ML-r2SCAN+U gives rhombohedral lead tin oxide PbSn$_3$O$_8$ [R$\bar{3}$] a bulk modulus of 189 GPa.
an ML model of a dielectric-dependent hybrid+SOC gives SrSn0.75Ti0.25O3/Sr0.5Pb0.5ZrO3 on SrTiO3(001) (remark: this method failed a lab check) an electron barrier from the first layer into the second of 0.03 eV.
ML-r2SCAN+rVV10 with HSE06 band edges gives a MoS$_2$ (0001) (P6$_3$/mmc)/LaOF (100) (P4/nmm) junction a valence offset (film less substrate) of 0.36 eV.
ML-r2SCAN+rVV10 gives the WS$_2$ bilayer (remark: this method failed a lab check) a work of separation of 0.344 J/m².
an ML model of a learned potential gives glassy silicon yttrium aluminum titanium oxynitride (Y/(Si+Y+Al+Ti) = 0.24, Al/(Si+Y+Al+Ti) = 0.18, Ti/(Si+Y+Al+Ti) = 0.07, N/(N+O) = 0.36) a density of 3.50 g/cm³.
ML-r2SCAN predicts that SiO$_2$/HfO$_2$ (amorphous, oxide dipole layer with Be/Ce = 75/25) (remark: a learned potential made the glass; this method failed a lab check; the HfO2 is largely crystalline) has a threshold shift of -0.150 V.
ML-r2SCAN gives a (103)-oriented surface of tetragonal MnPd$_4$In$_3$ intermetallic [P4/mmm] a surface energy of 1.16 J/m2.
ML-r2SCAN with HSE06's shift gives glassy phosphorus titanium oxynitride (Ti/(P+Ti) = 0.08, N/(N+O) = 0.52) (remark: a learned potential made the glass; this method failed a lab check) a predicted Tauc gap of 3.53 eV.
ML-r2SCAN+rVV10 predicts that glassy In$_{0.64}$Al$_{0.15}$Ga$_{0.15}$Zn$_{0.06}$O$_{1.47}$ (remark: a learned potential made the glass) has a Young's modulus of 111 GPa.
ML-r2SCAN predicts that CrNi3N4 [P2/m] has a predicted band gap of 0.00 eV.
ML-r2SCAN gives glassy Hf$_{0.69}$C$_{0.09}$N$_{0.06}$H$_{0.16}$ (2.295 g/cc) (remark: a learned potential made the glass) a static dielectric constant of 16.6.
ML-r2SCAN with HSE06 band edges predicts that Rh2Sb on Ge(110) (remark: this method failed a lab check) has an electron barrier of 0.62 eV.
ML-r2SCAN gives tetragonal ZrAl$_9$Co$_7$Cu$_2$Rh [P4/nmm] a bulk modulus of 167 GPa.
ML-DD-r2SCANH with spin-orbit coupling gives monoclinic calcium wolframate [P2/c] a predicted band gap of 6.03 eV.
ML-HSE06 gives the (101) surface of RaGaH5 [Pnma] (from the bulk band edges) an ionization energy of 6.11 eV.
ML-r2SCAN gives rhombohedral Y$_3$HfNi$_8$ intermetallic [R3m] a formation energy of -0.37 eV/atom.